Approximate values: calculated results with some random noise added.

With the approximate r2SCAN+rVV10 functional, the rigid work of separation for the Rh(111)–1L phosphorene interface (remark: the sheet didn't stay whole) works out to about 3.45 J/m².
For the amorphous SiO2/Ag3Sr interface (remark: a learned potential made the glass), the unrelaxed work of adhesion expected from approximate r2SCAN is 1.9 J/m².
Approximate r2SCAN+rVV10 | the TaS2–1L SnS interface | rigid work of separation | 0.2 J/m²
Result for the amorphous ZrO2/crystalline WAlN2 interface (remark: a learned potential made the glass), approximate r2SCAN level, unrelaxed work of adhesion: 2.72 J/m².
The approximate r2SCAN+rVV10 result for the rigid work of separation of the Al(111)–1L arsenene interface is about 0.8 J/m².
The approximate r2SCAN functional places the unrelaxed work of adhesion for the amorphous HfSiO4/crystalline MoW interface, with 7 O/nm² at the interface (remark: a learned potential made the glass) at about 1.7 J/m².
Within the approximate r2SCAN approximation, the unrelaxed work of adhesion for the amorphous Al2O3/crystalline NbC interface, with 4.5 O/nm² at the interface (remark: a learned potential made the glass) takes the value about 2.54 J/m².
The value we adopt for the approximate r2SCAN+rVV10 rigid work of separation of the Ag(100)–1L SnS2 interface is about 0.9 J/m².
